Estimates, from a fitted model

# ML-estimated electrical resistivity ρ [μΩ cm]; ML-estimated volume per atom V₀ [Å³]
TmFe4P12 is 230, 13.7
F1.5V1.5Ir is 140, 12.8
SnRu6P4 is 90, 13.9
Ni0.1Rh0.9W is 36, 14.5
Hf1.88Fe3.12P is 140, 13.8
LuBiCd is 71, 27
Ta0.03Zr0.97B2 is 9, 10.2
SnTe4Nb4 is 260, 26
Ba1.98Ca0.02N is 160, 35
Mn2W is 90, 12.8
Co0.96Pt0.04 is 9, 11.3
NbTe0.6O1.4 is 110, 16.9
Li0.8Ba0.2Al is 59, 20
Al2Hf3Se is 90, 18.9
Ba3EuNi8P8 is 64, 17.7
Ge4GdW9 is 120, 16.2
Zr0.99Y0.01Ga2 is 43, 17.8
CuTeAs2 (space group Im-3, #204) is 120, 23
KSr3N is 65, 42
NdRu0.1Fe3.9P12 is 240, 14.0
Sr3RhSe5 is 180, 26
AgMn0.02Ni1.98S2 is 72, 15.3
NdRh2K2N is 69, 25
AlZn3 is 8, 15.4